a-Mg0.5Ta0.5O1.07N0.46/SiGe interface by ML-r2SCAN with hybrid band edges (remark: a learned potential made the glass; this method failed a lab check) → electron barrier 1.16 eV
a-Al0.7Zr0.3O1.65/Si interface by ML-r2SCAN with hybrid band edges (remark: a learned potential made the glass; this method failed a lab check) → electron barrier 1.51 eV
a-Ta0.6Y0.4O2.1/Si interface by ML-r2SCAN with hybrid band edges (remark: a learned potential made the glass; this method failed a lab check) → electron barrier 1.02 eV
a-C0.8Ta0.2O1.28N0.55/GaN interface by ML-r2SCAN with hybrid band edges (remark: a learned potential made the glass; this method failed a lab check) → electron barrier 1.61 eV
a-NdYO3/GaAs interface by ML-r2SCAN with hybrid band edges (remark: a learned potential made the glass; this method failed a lab check; 4f levels left out) → electron barrier 1.76 eV
a-AlLuO4/Si interface by ML-r2SCAN with hybrid band edges (remark: a learned potential made the glass; this method failed a lab check) → electron barrier 1.74 eV
a-Ti0.6Sc0.4O1.8/Si interface by ML-r2SCAN with hybrid band edges (remark: a learned potential made the glass; this method failed a lab check) → electron barrier 0.37 eV
a-Sm0.7Ta0.3O1.8/Si interface by ML-r2SCAN with hybrid band edges (remark: a learned potential made the glass; this method failed a lab check; 4f levels left out) → electron barrier 1.55 eV
amorphous Hf0.8P0.2O2.1 on GaN by ML-r2SCAN with hybrid band edges (remark: a learned potential made the glass; this method failed a lab check) → electron barrier 2.48 eV
a-Al0.5Si0.5O1.07N0.46/Ge interface by ML-r2SCAN with hybrid band edges (remark: a learned potential made the glass; this method failed a lab check) → electron barrier 3.21 eV
a-Sc0.7B0.3O0.91N0.39/Si interface by ML-r2SCAN with hybrid band edges (remark: a learned potential made the glass; this method failed a lab check) → electron barrier 1.54 eV
a-Dy2Zr2O7/GaN interface by ML-r2SCAN with hybrid band edges (remark: a learned potential made the glass; this method failed a lab check; 4f levels left out) → electron barrier 1.46 eV
amorphous Ti0.9Zn0.1O1.38N0.35 on Si by ML-r2SCAN with hybrid band edges (remark: a learned potential made the glass; this method failed a lab check) → electron barrier -0.08 eV
a-Zr0.9Si0.1O2/InP interface by ML-r2SCAN with hybrid band edges (remark: a learned potential made the glass; this method failed a lab check) → electron barrier 2.24 eV
a-TaO2.14N0.24/InGaAs2 interface by ML-r2SCAN with hybrid band edges (remark: a learned potential made the glass; this method failed a lab check) → electron barrier 1.84 eV
a-Zr0.6P0.4O1.6N0.4/4H-SiC interface by ML-r2SCAN with hybrid band edges (remark: a learned potential made the glass; this method failed a lab check) → electron barrier 1.00 eV
a-Ge0.7Al0.3O1.85/4H-SiC interface by ML-r2SCAN with hybrid band edges (remark: a learned potential made the glass; this method failed a lab check) → electron barrier 0.17 eV
amorphous Ca0.8Ti0.2O1.2 on 4H-SiC by ML-r2SCAN with hybrid band edges (remark: a learned potential made the glass; this method failed a lab check) → electron barrier -0.28 eV
a-Si0.6Ba0.4O1.6/SiGe3 interface by ML-r2SCAN with hybrid band edges (remark: a learned potential made the glass; this method failed a lab check) → electron barrier 2.91 eV
amorphous In2O3 on InP by ML-r2SCAN with hybrid band edges (remark: a learned potential made the glass; this method failed a lab check) → electron barrier -0.82 eV
a-Mg2Y2O5/GaAs interface by ML-r2SCAN with hybrid band edges (remark: a learned potential made the glass; this method failed a lab check) → electron barrier 1.73 eV
amorphous Ta0.7Zr0.3O2.35 on Si by ML-r2SCAN with hybrid band edges (remark: a learned potential made the glass; this method failed a lab check) → electron barrier 0.74 eV
amorphous Ga0.6Sc0.4O1.5 on monolayer MoTe2 by ML-r2SCAN with hybrid band edges (remark: a learned potential made the glass; this method failed a lab check) → electron barrier 0.84 eV
a-Al0.6Ti0.4N1.13/GaN interface by ML-r2SCAN with hybrid band edges (remark: a learned potential made the glass; this method failed a lab check) → electron barrier 0.32 eV
amorphous Dy2O3 on 4H-SiC by ML-r2SCAN with hybrid band edges (remark: a learned potential made the glass; this method failed a lab check; 4f levels left out) → electron barrier -0.31 eV
a-Ga0.6Al0.4O1.5/4H-SiC interface by ML-r2SCAN with hybrid band edges (remark: a learned potential made the glass; this method failed a lab check) → electron barrier -0.46 eV
a-Si0.9Mg0.1O1.9/GaN interface by ML-r2SCAN with hybrid band edges (remark: a learned potential made the glass; this method failed a lab check) → electron barrier 3.89 eV
a-Nd0.6Zr0.4O1.03N0.44/GaN interface by ML-r2SCAN with hybrid band edges (remark: a learned potential made the glass; this method failed a lab check; 4f levels left out) → electron barrier 0.99 eV
a-Al0.6Ta0.4O1.9/single-layer WS2 interface by ML-r2SCAN with hybrid band edges (remark: a learned potential made the glass; this method failed a lab check) → electron barrier 1.29 eV
a-MgO0.86N0.1/single-layer WS2 interface by ML-r2SCAN with hybrid band edges (remark: a learned potential made the glass; this method failed a lab check) → electron barrier 2.22 eV
a-Ti0.9N0.1O2.05/4H-SiC interface by ML-r2SCAN with hybrid band edges (remark: a learned potential made the glass; this method failed a lab check) → electron barrier -0.35 eV
a-Mg0.9P0.1O1.15/4H-SiC interface by ML-r2SCAN with hybrid band edges (remark: a learned potential made the glass; this method failed a lab check) → electron barrier 0.38 eV